Cl2Cu3LiF14 (C2/c) / ML-HSE06 hybrid DFT / predicted min. direct gap: 2.2 eV
monoclinic AgF7Ra3 (No. 12) / ML-r2SCAN+U / predicted min. direct gap: 3.5 eV
monoclinic Ag3Fe2O14Si4 (No. 9) / ML-r2SCAN+U / predicted min. direct gap: 0.6 eV
rhombohedral B2NaNbO6 (No. 148) / ML-r2SCAN meta-GGA / predicted min. direct gap: 3.9 eV
monoclinic CsO8W2Y (No. 15) / ML-r2SCAN meta-GGA / predicted min. direct gap: 4.1 eV
monoclinic Al3Ge3O23Tm9 (No. 3) / ML-HSE06 hybrid DFT (remark: 4f levels left out) / predicted min. direct gap: 4.0 eV
rhombohedral MnO24P6W3 (No. 146) / ML-HSE06 hybrid DFT / predicted min. direct gap: 1.3 eV
orthorhombic Cs3MoO5 (No. 72) / ML-r2SCAN+U / predicted min. direct gap: 1.7 eV
Ba3Fe2O6 (R-3) / ML-r2SCAN+U / predicted min. direct gap: 3.0 eV
orthorhombic KO3V (No. 63) / ML-r2SCAN+U+rVV10 / predicted min. direct gap: 3.4 eV
orthorhombic BaMg2N2 (No. 62) / ML-HSE06 hybrid DFT / predicted min. direct gap: 2.6 eV
cubic GeIn4Se4 (No. 205) / ML-r2SCAN0 / predicted min. direct gap: 2.0 eV